Neural-network predictions for possibly hypothetical materials (not first-principles results).

Cs2Al3Ni4Sn3 (I-42d) | ML-DD-r2SCANH with spin-orbit coupling | estimated VBM–CBM gap: 0.52 eV
Mo2Rb2O7 (#164) | ML-HSE06 | estimated VBM–CBM gap: 5.50 eV
Zn2AgTlS4 (#31) | ML-HSE06 | estimated VBM–CBM gap: 1.59 eV
RaNb2O3 (P3m1) | ML-HSE06 | estimated VBM–CBM gap: 0.13 eV
UBa2Cs2O6 (#12) | ML-HSE06 | estimated VBM–CBM gap: 4.08 eV
C14H14BrNO4 (#4) | ML-HSE06 | estimated VBM–CBM gap: 4.12 eV
Sn4In2Sr3 (#12) | ML-HSE06 | estimated VBM–CBM gap: 0.00 eV
Ca3Bi2O (Cmcm) | ML-HSE06 | estimated VBM–CBM gap: 0.00 eV
TlBrO3 (R3c) | ML-DD-RSH-CAM with spin-orbit coupling | estimated VBM–CBM gap: 5.10 eV
Zr12ZnBa7O32 (#8) | ML-HSE06 | estimated VBM–CBM gap: 5.13 eV
K4ZnCdSn2 (P-6m2) | ML-HSE06 | estimated VBM–CBM gap: 0.22 eV
Mn2CuLuO4 (#164) | ML-HSE06 | estimated VBM–CBM gap: 2.81 eV
RhZn2AlMg2O7 (#194) | ML-HSE06 | estimated VBM–CBM gap: 3.34 eV
PbGa16Se7S16 (Cmm2) | ML-DD-r2SCANH with spin-orbit coupling | estimated VBM–CBM gap: 2.98 eV
GaY2SbO7 (#74) | ML-HSE06 | estimated VBM–CBM gap: 4.43 eV
BScFe2O6 (#31) | ML-HSEsol | estimated VBM–CBM gap: 3.47 eV